Rough figures, taken from calculations and perturbed at random

approximate HSE06 run on monoclinic HfO2, La-on-Hf substitution paired with an extra Li atom between lattice sites at nearest-neighbour distance finished: transition level above valence band (+1/0) = 0.82 eV
approximate HSE06 run on diamond cubic Si (Fd-3m), Se substituting for Si with the Pt-on-Si substitution as its nearest neighbour finished: thermodynamic charge transition level (+1/0) from the valence band = 0.58 eV
approximate HSE06 run on monoclinic Ga2O3, S_O-Si_Ga pair finished: transition level above valence band (+3/+1) = 1.41 eV
approximate HSE06 run on wurtzite GaN, first-neighbour pair formed by a vacancy on the Ga sublattice and Fe substituting for Ga finished: transition level above valence band (-2/-3) = 2.22 eV
approximate HSE06 run on HfZrO4 (Pc), Al occupying one Zr site in the first coordination shell of the Sr-on-Hf substitution, an ordered alloy (remark: the host may rearrange around Al_Zr–Sr_Hf(-1)) finished: thermodynamic charge transition level (-1/-3) from the valence band = 1.68 eV
approximate HSE06 run on α-quartz SiO2, interstitial K atom with one Mg atom in place of a host Si atom as its nearest neighbour finished: (0/-1) level measured from the valence band maximum = 1.6 eV
approximate HSE06 run on bixbyite Y2O3, Hf on Y's site next to a vacancy of O (remark: at or just beyond a band edge in HSE06) finished: transition level above valence band (-2/-3) = 6.04 eV
approximate HSE06 run on α-Al2O3 (R-3c), substitutional Ga on the Al sublattice next to interstitial Cu (remark: the host may rearrange around Ga_Al–Cu_i(-1)) finished: +1/-1 charge-state transition energy above the VBM = 6.31 eV
approximate HSE06 run on wurtzite AlN, Ca on Al's site next to Zn on Al's site finished: transition level above valence band (0/-1) = 0.75 eV
approximate HSE06 run on 3C-SiC (F-43m), B substituting for C finished: transition level above valence band (0/-1) = 0.87 eV